Estimates, from a fitted model

Columns: ML-estimated temperature of fusion [K]; ML-estimated atomic volume Ω [Å³]; ML-estimated bulk modulus [GPa]
ZnAl2I8: 551 41 10.6
Pt3Gd2Sb4: 1658 23 113
PdTl5Cl7: 605 29 19.1
TcHO4: 491 12.9 20.4
Ta3Fe11O24: 1780 11.5 175
OBr: 270 22 8.9